Neural-network predictions for possibly hypothetical materials (not simulated directly):

- amorphous Nb0.65Ta0.21La0.14Ox: ML-r2SCAN+rVV10 (remark: a learned potential made the glass) tensile modulus 72 GPa
- amorphous Ge0.35Si0.23Ga0.21In0.21Ox: ML-r2SCAN+rVV10 (remark: a learned potential made the glass) tensile modulus 75 GPa
- amorphous silicon barium zirconium oxynitride (Si0.58Ba0.32Zr0.1O0.893N0.525): ML-r2SCAN+rVV10 (remark: a learned potential made the glass) tensile modulus 79 GPa
- amorphous Si78H14B8 at 1.820 g/cm³: ML-r2SCAN+rVV10 (remark: a learned potential made the glass) tensile modulus 70 GPa
- amorphous Al0.51B0.38Si0.11Ox: ML-r2SCAN+rVV10 (remark: a learned potential made the glass) tensile modulus 88 GPa
- amorphous Ti–La–Cu (53 at.% Ti, 34 at.% La and 13 at.% Cu): ML-DFT-r2SCAN (remark: a learned potential made the glass; the modulus is about 15% above a fully relaxed glass's) tensile modulus 42.3 GPa
- amorphous Ag–Ge–Te (7 at.% Ag, 65 at.% Ge and 28 at.% Te): ML-r2SCAN+rVV10 (remark: a learned potential made the glass) tensile modulus 49.4 GPa
- amorphous Hf–As–Sb–Se (12 at.% Hf, 18 at.% As, 6 at.% Sb and 64 at.% Se): ML-r2SCAN+rVV10 (remark: a learned potential made the glass) tensile modulus 20.9 GPa
- amorphous Si0.52Ba0.41B0.07Ox: ML-r2SCAN+rVV10 (remark: a learned potential made the glass) tensile modulus 50.1 GPa
- amorphous W0.73Ti0.27Ox: ML-r2SCAN+rVV10 (remark: a learned potential made the glass) tensile modulus 45.4 GPa
- amorphous Si0.69P0.2Y0.11Ox: ML-r2SCAN+rVV10 (remark: a learned potential made the glass) tensile modulus 63 GPa
- amorphous N45Te39La16 oxide: ML-r2SCAN+rVV10 (remark: a learned potential made the glass) tensile modulus 44.0 GPa
- amorphous HfAlSiOx (Hf:Al:Si = 85:11:4): ML-r2SCAN+rVV10 (remark: a learned potential made the glass) tensile modulus 149 GPa
- amorphous Ta51Mg49 oxynitride with 20% N: ML-r2SCAN+rVV10 (remark: a learned potential made the glass) tensile modulus 123 GPa
- amorphous Ni34Ti28Al19Lu19 oxide: ML-r2SCAN+rVV10 (remark: a learned potential made the glass) tensile modulus 120 GPa
- glassy La21.9Al18.4Y2.6O42.9N14.3: ML-r2SCAN+rVV10 (remark: a learned potential made the glass) tensile modulus 95 GPa
- amorphous Lu0.72Hf0.28Ox: ML-r2SCAN+rVV10 (remark: a learned potential made the glass) tensile modulus 129 GPa
- amorphous Ga–Ge–As–Se (20 at.% Ga, 28 at.% Ge, 21 at.% As and 31 at.% Se): ML-r2SCAN+rVV10 (remark: a learned potential made the glass) tensile modulus 47.1 GPa
- Si0.126C0.874:H glass (5 at.% H, ρ = 2.314 g/cm³): ML-r2SCAN+rVV10 (remark: a learned potential made the glass) tensile modulus 232 GPa
- amorphous Ge54Fe27Si19 oxide: ML-r2SCAN+rVV10 (remark: a learned potential made the glass) tensile modulus 52.2 GPa
- amorphous Hf0.51Al0.31Si0.12Ti0.06Ox: ML-r2SCAN+rVV10 (remark: a learned potential made the glass) tensile modulus 137 GPa
- amorphous Te54Al27Sb19 oxide: ML-r2SCAN+rVV10 (remark: a learned potential made the glass) tensile modulus 60 GPa
- amorphous Zn0.49Sn0.46Mg0.05Ox: ML-r2SCAN+rVV10 (remark: a learned potential made the glass) tensile modulus 116 GPa
- amorphous boron aluminum oxynitride (B0.77Al0.23O1.036N0.309): ML-r2SCAN+rVV10 (remark: a learned potential made the glass) tensile modulus 70 GPa